| formula | space group | case | method | remark | acceptor ionization energy (0/−) [eV] |
|---|---|---|---|---|---|
| BaMgPd2O6 | P-31m, #162 | V(O) | ML-HSE06 hybrid DFT | further charges may be stable | 2.2 |
| Cd3BeO4 | Pmn2_1, #31 | N(O) | ML-r2SCAN with HSE06 band edges | further charges may be stable | 1.6 |
| As3N5 | C2/c, #15 | N(i) | ML-r2SCAN with HSE06 band edges | further charges may be stable | 1.8 |
| CaAl2P2Te | R3m, #160 | V(P) | ML-DD-RSH-CAM | further charges may be stable | 1.1 |
| SrGe2O5 | P-1, #2 | O(i) | ML-r2SCAN with HSE06 band edges | further charges may be stable | 2.6 |
| Cs3Cd2VSe6 | C2/c, #15 | Vac(Cs) | ML-r2SCAN with HSE06 band edges | further charges may be stable | 0.5 |
| Ac2S3 | C2/m, #12 | Mg(Ac) | ML-r2SCAN with HSE06 band edges | further charges may be stable | 0.6 |
| AgCuCdGeSe4 | I-4 | As on Se's site | ML-r2SCAN+rVV10 with HSE06 band edges | further charges may be stable | 0.5 |
| AlGeAs | R3m, #160 | Co(Al) | ML-r2SCAN+rVV10 with HSE06 band edges | further charges may be stable | 0.4 |
| Ba2LaSbO6 | R-3, #148 | C(O) | ML-r2SCAN with HSE06 band edges | further charges may be stable | 3.3 |
| C14H17N3O3 | P-1, #2 | V(H) | ML-HSE06 hybrid DFT | further charges may be stable | 2.3 |
| Cd3BeS4 | P-43m, #215 | Li(Cd) | ML-r2SCAN with HSE06 band edges | further charges may be stable | 0.5 |
| Cu2Al2TeSe3 | C2, #5 | N(Te) | ML-r2SCAN with HSE06 band edges | further charges may be stable | 0.1 |
| RuS2 | Pnnm | O on S's site | ML-HSE06 hybrid DFT | further charges may be stable | 1.4 |
| RbErO2 | R-3m | N on O's site | ML-r2SCAN with HSE06 band edges | further charges may be stable; 4f levels left out | 2.5 |
| Ag3NSO3 | R3c, #161 | C(N) | ML-HSE06 hybrid DFT | further charges may be stable | 1.2 |